Estimated by a model fitted to DFT

1. Pm-3m AuZn(100) on P42/mnm SnO2(100): ML-r2SCAN+rVV10 (remark: this method failed a lab check: work of separation) work of separation 1.8 J m-2
2. MgF2(101)/Ir(111) interface: ML-r2SCAN+rVV10 (remark: this method failed a lab check: a work of adhesion's change between two substrates) work of separation 0.6 J m-2
3. cubic YPt3(100) on tetragonal NiF2(100): ML-r2SCAN+rVV10 (remark: this method failed a lab check: work of separation) work of separation 1.1 J m-2
4. MgCu2-type YPt2(111) on tetragonal YSi2(103): ML-r2SCAN+rVV10 work of separation 3 J m-2
5. body-centered cubic Nb(110) on monoclinic TiO(201): ML-r2SCAN+rVV10 work of separation 2.8 J m-2
6. Pnma Ni3B(001) on C2/m Zn2V2O7(111): ML-r2SCAN+rVV10 (remark: this method failed a lab check: work of separation) work of separation 1.8 J m-2
7. fcc Cu(100) on orthorhombic Ru5Si3(010): ML-r2SCAN+rVV10 work of separation 3.6 J m-2
8. Cmcm YSi(111) on P-3m1 Ni2In3(10-10): ML-r2SCAN+rVV10 work of separation 2.4 J m-2
9. C2/m Ni3Sn4(001) on Fm-3m Mg2Sn(111): ML-r2SCAN+rVV10 (remark: this method failed a lab check: work of separation) work of separation 1.1 J m-2
10. triclinic HfZrO4(001) [baddeleyite (001)] on cubic spinel ZnAl2S4(100): ML-r2SCAN+rVV10 work of separation 1.3 J m-2
11. trigonal Co2AlSi2(11-20) on CaF2-type NiSi2(110): ML-r2SCAN+rVV10 work of separation 2.9 J m-2
12. hexagonal Tc(10-10) on orthorhombic Ru4Si3(001): ML-r2SCAN+rVV10 work of separation 4.3 J m-2
13. hexagonal Ru(0001) on rhombohedral HgIn(01-12): ML-r2SCAN+rVV10 work of separation 2.9 J m-2
14. rhombohedral PdCoO2(0001) on 4H-CdBr2(0001) [4H polytype]: ML-r2SCAN+rVV10 (remark: this method failed a lab check: work of separation) work of separation 1.2 J m-2
15. VN(110)/Ce(111) interface: ML-r2SCAN+rVV10 (remark: this method has passed no lab check, and failed one on pairs that react) work of separation 3.8 J m-2
16. orthorhombic inverse perovskite Sr3SiO(100) on cubic NaBr(110): ML-r2SCAN+rVV10 work of separation 0.5 J m-2
17. orthorhombic FeAl3Si2(110) on orthorhombic CsO(011): ML-r2SCAN+rVV10 (remark: this method failed a lab check: work of separation) work of separation 0.5 J m-2
18. orthorhombic Y3TaO7(010) on spinel MgSc2S4(100): ML-r2SCAN+rVV10 work of separation 1.7 J m-2
19. tetragonal V8N(100) on t-HfO2(100): ML-r2SCAN+rVV10 (remark: this method failed a lab check: work of separation) work of separation 2.4 J m-2
20. hexagonal AlN(0001)A on hexagonal K3Sb(10-10): ML-r2SCAN+rVV10 work of separation 1.1 J m-2
21. Cmcm YGe3(001) on R-3m RbTbS2(0001): ML-r2SCAN+rVV10 (remark: this method failed a lab check: work of separation) work of separation 0.3 J m-2
22. tetragonal CuAlS2(101) on tetragonal CuGaS2(101): ML-r2SCAN+rVV10 work of separation 1.8 J m-2
23. Fm-3m Al(100) on Pa-3 RuTe2(100): ML-r2SCAN+rVV10 (remark: this method failed a lab check: work of separation) work of separation 1.4 J m-2
24. cubic SrHg(110) on sulvanite-type Cu3VSe4(110): ML-r2SCAN+rVV10 (remark: this method failed a lab check: work of separation) work of separation 1.5 J m-2